Predictions of a model fitted to DFT:

At the ML-r²SCAN+rVV10 level, amorphous Al62Hf33Ti5 oxide (remark: a learned potential made the glass) shows a Young's modulus (Y) of 153 GPa.
At the ML-r²SCAN+rVV10 level, non-crystalline Si21.3Zr12O66.7 (remark: a learned potential made the glass) shows a Young's modulus (Y) of 75 GPa.
At the ML-r²SCAN+rVV10 level, non-crystalline GePSe (atomic ratio Ge:P:Se = 32:7:61) (remark: a learned potential made the glass) shows a Young's modulus (Y) of 18.6 GPa.
According to ML-r²SCAN+rVV10, amorphous Ta21Se63Te16 (remark: a learned potential made the glass) has a Young's modulus (Y) of 25.6 GPa.
At the ML-r²SCAN+rVV10 level, amorphous Mg63Si25Zn12 oxide (remark: a learned potential made the glass) shows a Young's modulus (Y) of 110 GPa.
According to ML-r²SCAN+rVV10, non-crystalline Si18.8B13Al4.3O63.8 (remark: a learned potential made the glass) has a Young's modulus (Y) of 50.7 GPa.
According to ML-r²SCAN+rVV10, amorphous Al73C27 oxide (remark: a learned potential made the glass) has a Young's modulus (Y) of 128 GPa.
According to ML-r²SCAN+rVV10, amorphous Si15Ga11Se74 (remark: a learned potential made the glass) has a Young's modulus (Y) of 15.4 GPa.
According to ML-r²SCAN+rVV10, amorphous Zn36In34Sn30 oxide (remark: a learned potential made the glass) has a Young's modulus (Y) of 110 GPa.
According to ML-r²SCAN, a-FeNiP (atomic ratio Fe:Ni:P = 45:36:19) (remark: a learned potential made the glass; the modulus is about 15% above a fully relaxed glass's) has a Young's modulus (Y) of 134 GPa.
At the ML-r²SCAN+rVV10 level, non-crystalline Al–Si–Sc–O–N (21 at.% Al, 11.5 at.% Si, 8.6 at.% Sc, 41.8 at.% O and 17.1 at.% N) (remark: a learned potential made the glass) shows a Young's modulus (Y) of 151 GPa.
At the ML-r²SCAN+rVV10 level, non-crystalline SnTeSe (atomic ratio Sn:Te:Se = 19:38:43) (remark: a learned potential made the glass) shows a Young's modulus (Y) of 19.8 GPa.
At the ML-r²SCAN+rVV10 level, non-crystalline Nb23.4P3.8Mg2.4O70.4 (remark: a learned potential made the glass) shows a Young's modulus (Y) of 64 GPa.
At the ML-r²SCAN+rVV10 level, non-crystalline In31.9Ba10.1O58 (remark: a learned potential made the glass) shows a Young's modulus (Y) of 77 GPa.
According to ML-r²SCAN+rVV10, non-crystalline B30.2Mg7.3Si3.3O59.2 (remark: a learned potential made the glass) has a Young's modulus (Y) of 47.1 GPa.
At the ML-r²SCAN+rVV10 level, non-crystalline Nb15La13.9B5.1O66 (remark: a learned potential made the glass) shows a Young's modulus (Y) of 73 GPa.